Estimated by a model fitted to DFT

* monoclinic HfO2 in P21/c, P on O's site next to Sn on Hf's site: ML-estimated HSE (remark: shallow levels aren't counted) (+3/-1) transition level below the conduction band 3.27 eV
* Si2N2O in Cmc21, B on Si's site next to interstitial Cu: ML-predicted HSE (remark: shallow levels aren't counted) (+1/0) donor level below the conduction band 5.03 eV
* zinc-blende GaP in F-43m, Li on Ga's site next to interstitial N: estimated HSE (remark: shallow levels aren't counted) (-1/-2) double acceptor level below the conduction band 0.79 eV
* wurtzite GaN in P6$_3$mc, #186, C$_{Ga}$–Ga$_{N}$ pair: surrogate HSE (remark: shallow levels aren't counted) (0/-1) acceptor level below the conduction band 0.71 eV
* zincblende ZnSe in F$\bar{4}$3m, #216, In$_{Zn}$–V$_{Zn}$ pair: estimated HSE (remark: shallow levels aren't counted) (+1/0) donor level below the conduction band 2.08 eV
* ordered Hf$_{0.5}$Zr$_{0.5}$O$_2$ in Pc, #7, Ga$_{Hf}$–La$_{Hf}$ pair, compositionally ordered alloy: ML-estimated HSE (remark: shallow levels aren't counted) (+2/+1) double donor level below the conduction band 5.13 eV
* rutile SnO2 in P42/mnm, La on Sn's site next to Zr on Sn's site: ML-estimated HSE (remark: shallow levels aren't counted) (+1/0) donor level below the conduction band 2.41 eV
* A-type La$_2$O$_3$, Br$_{O}$–O$_{i}$ pair: estimated HSE (remark: shallow levels aren't counted) (+3/+1) transition level below the conduction band 4.47 eV
* α-Al$_2$O$_3$ in R$\bar{3}$c, #167, Fe$_{i}$–H$_{i}$ pair: estimated HSE (remark: shallow levels aren't counted) (+4/+3) transition level below the conduction band 7.07 eV
* bixbyite In2O3 in Ia-3, Be on In's site next to Ga on In's site: estimated HSE (remark: shallow levels aren't counted) (0/-1) acceptor level below the conduction band 1.33 eV
* w-AlN, As$_{N}$–Be$_{Al}$ pair: surrogate HSE (remark: shallow levels aren't counted) (+2/+1) double donor level below the conduction band 4.62 eV
* β-Si$_3$N$_4$ in P6$_3$/m, #176, Li$_{Si}$–N$_{i}$ pair: estimated HSE (remark: shallow levels aren't counted) (-2/-3) triple acceptor level below the conduction band 1.81 eV
* periclase (MgO), Co$_{i}$–Cu$_{i}$ pair: ML-estimated HSE (remark: shallow levels aren't counted) (+2/+1) double donor level below the conduction band 1.64 eV
* quartz (SiO$_2$) in P3$_2$21, #154, Ba$_{Si}$–Te$_{O}$ pair: estimated HSE (remark: shallow levels aren't counted) (-1/-2) double acceptor level below the conduction band 2.75 eV
* zincblende InP in F$\bar{4}$3m, #216, Ga$_{P}$–La$_{In}$ pair: ML-HSE (remark: shallow levels aren't counted) (+2/+1) double donor level below the conduction band 1.25 eV
* monoclinic ZrO$_2$, Mg$_{Zr}$–Nb$_{Zr}$ pair: surrogate HSE (remark: shallow levels aren't counted) (+1/-1) transition level below the conduction band 4.04 eV
* zinc-blende GaAs in F-43m, Sr on Ga's site next to a vacancy of As: estimated HSE (remark: shallow levels aren't counted) (+2/0) transition level below the conduction band 1.06 eV
* 2H-WS$_2$ in P6$_3$/mmc, #194, Hf$_{W}$–Li$_{W}$ pair: ML-HSE (remark: shallow levels aren't counted) (-1/-2) double acceptor level below the conduction band 0.79 eV
* rhombohedral LaAlO$_3$ in R$\bar{3}$c, #167, Si$_{Al}$–Ni$_{i}$ pair: estimated HSE (remark: shallow levels aren't counted) (+2/+1) double donor level below the conduction band 2.04 eV
* rutile GeO2 in P42/mnm, Se on O's site next to interstitial O: ML-estimated HSE (remark: shallow levels aren't counted) (+4/+2) transition level below the conduction band 3.25 eV
* 2H-MoS$_2$, F$_{S}$–Re$_{Mo}$ pair: ML-predicted HSE (remark: shallow levels aren't counted) (+1/0) donor level below the conduction band 0.91 eV
* wurtzite BeO in P6$_3$mc, #186, La$_{Be}$–W$_{Be}$ pair: estimated HSE (remark: shallow levels aren't counted) (+4/+3) transition level below the conduction band 8.24 eV
* 4H-SiC, Al$_{C}$–F$_{C}$ pair: ML-predicted HSE (remark: shallow levels aren't counted) (+1/0) donor level below the conduction band 1.68 eV
* InGaZnO$_4$ in P2/m, #10, Be$_{Ga}$–W$_{In}$ pair, compositionally ordered alloy: ML-HSE (remark: shallow levels aren't counted) (+1/0) donor level below the conduction band 0.02 eV